# Predictions of a model fitted to DFT for known or invented materials

[ML-r2SCAN] Zn3Cu on amorphous ZrO2 (remark: a learned potential made the glass): unrelaxed W_ad = 0.85 J/m2
[ML-r2SCAN] Pt₃Mg–amorphous SiO₂ interface (remark: a learned potential made the glass): unrelaxed W_ad = 1.05 J/m2
[ML-r2SCAN] largely disordered AlHf–amorphous ZrO₂ interface (remark: a learned potential made the glass): unrelaxed W_ad = 3.65 J/m2
[ML-r2SCAN] Nb₃Pd–amorphous ZrO₂ interface (remark: a learned potential made the glass): unrelaxed W_ad = 2.93 J/m2
[ML-r2SCAN] AlCu on amorphous Al2O3 (remark: a learned potential made the glass): unrelaxed W_ad = 1.43 J/m2
[ML-r2SCAN] crystalline Cr₃Hf–amorphous ZrO₂ interface, with 7 O/nm² at the interface (remark: a learned potential made the glass): unrelaxed W_ad = 3.49 J/m2
[ML-r2SCAN] GaW–amorphous HfO₂ interface (remark: a learned potential made the glass): unrelaxed W_ad = 0.92 J/m2
[ML-r2SCAN] FeIr–amorphous ZrO₂ interface (remark: a learned potential made the glass): unrelaxed W_ad = 2.20 J/m2
[ML-r2SCAN] Ga3Sc on amorphous HfO2 (remark: a learned potential made the glass): unrelaxed W_ad = 1.88 J/m2
[ML-r2SCAN] crystalline Pt₃AlN₄–amorphous ZrO₂ interface, with 2 O/nm² at the interface (remark: a learned potential made the glass): unrelaxed W_ad = 3.32 J/m2
[ML-r2SCAN] MgSb–amorphous ZrO₂ interface (remark: a learned potential made the glass): unrelaxed W_ad = 1.81 J/m2
[ML-r2SCAN] In3Ba on amorphous HfO2 with 2 O/nm² between them (remark: a learned potential made the glass): unrelaxed W_ad = 2.07 J/m2
[ML-r2SCAN] Ni₃W–amorphous ZrO₂ interface (remark: a learned potential made the glass): unrelaxed W_ad = 2.05 J/m2
[ML-r2SCAN] crystalline Ti3TaC4 on amorphous Al2O3 (remark: a learned potential made the glass): unrelaxed W_ad = 1.11 J/m2
[ML-r2SCAN] Sc₃Sr–amorphous Al₂O₃ interface (remark: a learned potential made the glass): unrelaxed W_ad = 3.40 J/m2
[ML-r2SCAN] crystalline Hf3YN4 on amorphous HfO2 (remark: a learned potential made the glass): unrelaxed W_ad = 2.62 J/m2